Rough figures, taken from calculations and perturbed at random

We ran approximate HSE06 on the +1 state of F_O + V_O complex in La2O3 (space group P-3m1) (hexagonal) (remark: At the highest saddle the closed shell isn't the lowest electronic state; In r2SCAN a state with 2 unpaired electrons is lower at the lowest form or the saddle, and no path was calculated in it) and found that its diffusion barrier (within the (0 0 1) plane) is 1.79 eV.
When silicon hopping via vacancies in HfO2 (space group P21/c) (monoclinic, on Hf's site, paired with a vacancy of Hf, charge -4) is calculated with approximate r2SCAN, the activation energy for migration (along [1 -1 -1]) is 4.64 eV.
When Al_int^+1 in GaAs (zinc-blende) is calculated with approximate r2SCAN, the diffusion barrier (in all three dimensions) is 1.21 eV.
We ran approximate r2SCAN on Hf migration by the interstitial mechanism in LaAlO3 (space group R-3c) (rhombohedral, charge +4) (remark: In r2SCAN a form with the displaced host atom further from the guest, or the host further rearranged, lies up to 0.5 eV below the lowest compact form) and found that its migration barrier (in all three dimensions) is 3.15 eV.
We ran approximate r2SCAN on the Be interstitial [+2] in cubic BN and found that its kinetic barrier to long-range diffusion (in all three dimensions) is 1.72 eV.
When Ge on the Sn site paired with a Sn vacancy in charge state -4 in SnO2 (space group P42/mnm) (rutile) is calculated with approximate HSE06 (remark: r2SCAN's barrier changed by -0.31 eV from the smaller supercell to the larger, so it may not be converged in the cell's size), the migration barrier (in all three dimensions) is 2.41 eV.
We ran approximate r2SCAN on arsenic hopping via vacancies in GaP (space group F-43m) (zinc-blende, on P's site, paired with a vacancy of P, charge +1) and found that its migration barrier (in all three dimensions) is 3.16 eV.
When mobile interstitial W carrying total charge 0 in Ge (space group Fd-3m) (diamond-cubic) is calculated with approximate r2SCAN (remark: At the highest saddle the closed shell isn't the lowest electronic state; If the spin changes on the way, to 2 unpaired electrons, the barrier in r2SCAN in the smaller cell could be as low as 0.76 eV; If the spin changes on the way, to 4 unpaired electrons, the barrier in r2SCAN in the smaller cell could be as low as 0.84 eV), the migration barrier (in all three dimensions) is 1.06 eV.
We ran approximate r2SCAN on B in interstitial configuration with charge +1 in ZnTe (zinc-blende) and found that its activation energy for migration (in all three dimensions) is 0.34 eV.
When the -3 state of Sc on the Y site paired with a Y vacancy in rhombohedral YOF is calculated with approximate r2SCAN, the activation energy for migration (within the (0 0 1) plane) is 3.05 eV.
When the Ga_Zr-V_Zr pair in ZrN (rock-salt) is calculated with approximate r2SCAN (remark: The lowest form has the vacancy as far from the guest as the definition allows, so they may repel, and be kept together only by the definition), the diffusion barrier (in all three dimensions) is 3.29 eV.
We ran approximate r2SCAN on interstitially diffusing As with charge +5 in bixbyite In2O3 (remark: r2SCAN's barrier changed by -0.31 eV from the smaller supercell to the larger, so it may not be converged in the cell's size; In r2SCAN a form with the displaced host atom further from the guest, or the host further rearranged, lies up to 0.2 eV below the lowest compact form) and found that its migration barrier (in all three dimensions) is 1.29 eV.